Properties predicted by machine learning

| crystal | space group | system | theory | remark | result |
|---|---|---|---|---|---|
| MgB2S4 | Pnma | - | ML-r²SCAN | - | high-frequency dielectric constant 5.12 |
| Ni (110)/KCl (100) stack | - | - | ML-r2SCAN+rVV10 with HSE06 band edges | this method failed a lab check | n-SBH 1.91 eV |
| tetragonal Na2Sr5Y2Np3Hg3 | P4/mmm, #123 | neutral Sr vacancy defect, at the Sr-rich extreme | ML-r²SCAN | - | E_f 1.18 eV |
| Ca4PuN4 | P-1 | - | ML-HSE | - | estimated band gap 1.34 eV |
| PdCu/Ge (001) metal-semiconductor junction | - | - | ML-r²SCAN | - | interface energy E_int -0.34 J m-2 |
| hexagonal Ti6MnAl2 | P-62m, #189 | - | ML-r²SCAN | - | bulk modulus 110 GPa |
| amorphous silicon aluminum lanthanum oxynitride (Al/(Si+Al+La) = 0.45, La/(Si+Al+La) = 0.07, N/(N+O) = 0.34) | - | - | ML-r²SCAN | a learned potential made the glass | estimated gap with tail states 3.25 eV |
| monoclinic HgCd2Se3 | Cc, #9 | Na substitutional on Hg, optimal growth conditions for forming the defect | ML-r2SCAN+rVV10 with HSE06 band edges | further charges may be stable | formation energy ΔE_f with the Fermi level at the center of the bandgap 0.73 eV |